Estimated by a model fitted to DFT

{"compound": "zinc-blende ZnS", "system": "nearest-neighbor pair of a Be_i interstitial and F substituting for S", "method": "ML-predicted HSE06", "remark": "shallow levels aren't counted", "energy of the +1/-1 transition above the valence band top [eV]": 2.99}
{"compound": "rock-salt MgO", "system": "mobile interstitial Te carrying total charge -2", "method": "estimated r2SCAN", "energy barrier for diffusion (excluding formation) [eV]": 1.54}
{"compound": "α-Al2O3", "system": "Fe_Al substitutional defect and Ga at a site normally held by Al on neighbouring sites", "method": "estimated HSE06", "reaction energy gain for Fe_Al(+2) + Ga_Al(0) → Fe_Al–Ga_Al(+2) [eV]": -0.02}
{"compound": "monoclinic HfO2", "space_group": "P21/c", "system": "nearest-neighbor pair of a Li_i interstitial and bromine in place of one oxygen atom", "method": "ML-predicted HSE06", "binding energy (positive if they attract) (Fermi level at mid-gap) [eV]": -0.03}
{"compound": "4H-SiC", "system": "Mg on Si's site next to S on C's site", "method": "ML-HSE06", "remark": "shallow levels aren't counted", "+1/0 charge-state transition energy above the VBM [eV]": 0.34}
{"compound": "rock-salt ZrN", "system": "Ge on the Zr site paired with a Zr vacancy", "method": "ML-estimated r2SCAN", "migration enthalpy [eV]": 3.5}
{"compound": "hexagonal La2O3", "system": "substitutional La on the O sublattice beside Cl at an O site", "method": "surrogate HSE06", "binding energy of the pair in charge state +7 [eV]": -0.09}
{"compound": "wurtzite ZnO", "system": "La substituting for Zn beside La replacing a Zn atom", "method": "surrogate HSE06", "energy gain upon La_Zn(+1) + La_Zn(+1) → La_Zn–La_Zn(+2) [eV]": -0.38}
{"compound": "C", "system": "Cl_C with a neighbouring V_C with charge +1, diamond-cubic", "method": "surrogate HSE06", "rate-limiting migration barrier [eV]": 7.12}
{"compound": "germanium", "system": "Li atom at an interstitial site beside Sb at a Ge site", "method": "ML-HSE06", "binding energy at E_F = the conduction band's bottom [eV]": -0.08}
{"compound": "rhombohedral LaAlO3", "system": "vanadium at an interstitial site next to K at the Al position", "method": "ML-predicted HSE06", "association energy for K_{Al}[-2] + vanadium_{i}[0] -> (K_{Al}–vanadium_{i})[-2] (energy released on pairing) [eV]": 0.44}
{"compound": "InGaZnO4", "space_group": "P2/m", "system": "nearest-neighbor pair of a Na_Zn substitution and substitutional aluminum on the indium sublattice, an ordered alloy", "method": "estimated HSE06", "binding energy (positive if they attract) (Al_In(0) + Na_Zn(-1) → Al_In–Na_Zn(-1)) [eV]": 0.15}